| crystal | space group | method | spin polarization at the Fermi level [%] |
|---|---|---|---|
| tetragonal YHfTi8Co10 | P4/mmm | ML-r2SCAN meta-GGA | 61 |
| Au2RuO5 | Pbam | ML-r2SCAN meta-GGA | -2 |
| Co2AgSi | Fm-3m | ML-r2SCAN meta-GGA | -9 |
| cubic LaCu12Be | Fm-3c | ML-r2SCAN meta-GGA | 0 |